Estimated by a model fitted to DFT

- film of CrB(111) [Cmcm] on WSi2(001) [I4/mmm]: ML-estimated r2SCAN+rVV10 work of separation W_sep 3.63 J m⁻²
- I4/m Zr5Te4(110) on P4/nmm CuMnAs(001): ML-estimated r2SCAN+rVV10 work of separation W_sep 1.63 J m⁻²
- film of W(111) [Pm-3n] on CoAl(111) [Pm-3m]: ML-estimated r2SCAN+rVV10 work of separation W_sep 6.86 J m⁻²
- K(110) on HfSi2(111) (C49 structure): ML-estimated r2SCAN+rVV10 (remark: this method has passed no lab check, and failed one on pairs that react) work of separation W_sep 1.11 J m⁻²
- P4/mmm Sr2Nb5O9(001) on Pm-3m FeNi3(111): ML-estimated r2SCAN+rVV10 work of separation W_sep 2 J m⁻²
- Fm-3m ErAs(100) on R-3 CaMgC2O6(10-14): ML-estimated r2SCAN+rVV10 (remark: this method failed a lab check: work of separation) work of separation W_sep 0.62 J m⁻²
- P4/mmm CoPt(001) on Pm-3m KMgH3(100): ML-estimated r2SCAN+rVV10 (remark: this method failed a lab check: work of separation) work of separation W_sep 0.88 J m⁻²
- Pd(001)–tungsten carbide-structured TaN(10−10) interface: ML-estimated r2SCAN+rVV10 (remark: this method has passed no lab check, and failed one on pairs that react) work of separation W_sep 2.45 J m⁻²
- Y(0001) on Y2Si2O7(111) (thortveitite structure): ML-estimated r2SCAN+rVV10 (remark: this method failed a lab check: a work of adhesion's change between two substrates) work of separation W_sep 1.57 J m⁻²
- P21212 Pd7Se4(010) on P4/mbm Nb3Si2(100): ML-estimated r2SCAN+rVV10 work of separation W_sep 3.83 J m⁻²
- film of AlAs(110) [F-43m] on Ca3Ti2O7(100) [Cmc21]: ML-estimated r2SCAN+rVV10 work of separation W_sep 0.94 J m⁻²
- film of Ni3Sn4(001) [C2/m] on Co2B(110) [I4/mcm]: ML-estimated r2SCAN+rVV10 work of separation W_sep 3.45 J m⁻²
- film of Cr2AlC(0001) [P63/mmc] on Al(110) [Fm-3m]: ML-estimated r2SCAN+rVV10 work of separation W_sep 4.37 J m⁻²
- film of TiSi2(010) [Fddd] on FeAs2(101) [Pnnm]: ML-estimated r2SCAN+rVV10 (remark: this method failed a lab check: work of separation) work of separation W_sep 2.58 J m⁻²
- Pm-3m LaMg(100) on Pm-3m NdCd(110): ML-estimated r2SCAN+rVV10 work of separation W_sep 1.7 J m⁻²
- film of ThIr5(10-10) [P6/mmm] on V2C(111) [Pbcn]: ML-estimated r2SCAN+rVV10 work of separation W_sep 5.07 J m⁻²